Surrogate-model predictions

compound & functional & remark & W$_{sep}$ [J/m2] \\
\hline
P6/mmm BaAg5(0001) on Pm-3m SrMg(100) & ML-r²SCAN+rVV10 & - & 1.8 \\
monoclinic BiVO$_{4}$(11-1) with a NiSi(011) overlayer & ML-r²SCAN+rVV10 & this method failed a lab check: work of separation & 1.6 \\